A fitted model's guesses for possibly hypothetical materials (not first-principles results):

Task: estimate the ML-r2SCAN+rVV10 with HSE06 band edges result for P63/mmc WSe2(0001) on F-43m InSb(110).
Answer: valence offset (film less substrate) -0.5 eV

Q: What does ML-r2SCAN+rVV10 with HSE06 band edges give for the Ba2ZnAs2(010) [Ibam]/LiBr(100) [Fm-3m] interface?
A: The valence offset (film less substrate) is 3.3 eV.

Q: What does ML-r2SCAN+rVV10 with HSE06 band edges give for the NaI(110) [Fm-3m]/Si3N4(10-10) [P31c] interface?
A: The valence offset (film less substrate) is 0.5 eV.

Task: estimate the ML-r2SCAN+rVV10 with HSE06 band edges result for the MnTe(10-12) [P6_3/mmc]/P(010) [Cmce] interface.
Answer: valence offset (film less substrate) -0.1 eV